Predictions of a model fitted to DFT for possibly hypothetical materials (not simulated directly):

Crystal; Symmetry; System; Functional; Remark; Result
BaGe2; Pnma; Sb on Ge's site, in the growth that favours it most; ML-r2SCAN with HSE06 band edges; further charges may be stable; energy of defect formation with the Fermi level at the gap centre 0.54 eV
K3Sb; Fm-3m; C on Sb's site, in the growth that favours it most; ML-r2SCAN+rVV10 with HSE06 band edges; further charges may be stable; energy of defect formation with the Fermi level at the gap centre 3.70 eV
HfTi2O6; I41/amd; hafnium self-interstitial, in the growth that favours it most; ML-r2SCAN with HSE06 band edges; further charges may be stable; energy of defect formation with the Fermi level at the gap centre -2.72 eV
BeSi3As2; Cmc21; bromine interstitial; an ML model of the study of a defect (r2SCAN, against HSE06's band edges); further charges may be stable; defect formation energy for a midgap Fermi level, minimized over the allowed atomic chemical potentials 4.08 eV